Output of a DFT surrogate for known or invented materials (not first-principles results).

Pb on Bi's site in DyBi2O4I (P4/mmm) was studied in ML-r2SCAN with HSE06 band edges (remark: further charges may be stable; 4f levels left out), where its transition level above valence band (0/-1) equals 0.3 eV.
TlKS$_2$ (P2$_1$2$_1$2$_1$) was studied in ML-r2SCAN meta-GGA, where its electron effective mass equals 0.4 m_e.
Sc$_7$O$_2$N$_5$ (P$\bar{1}$) was studied in ML-r2SCAN meta-GGA, where its resistivity at 300 K equals 13 μΩ cm.
Within ML-r2SCAN meta-GGA, ReNb$_3$ (Fm$\bar{3}$m) is found to have a predicted band gap of 0.0 eV.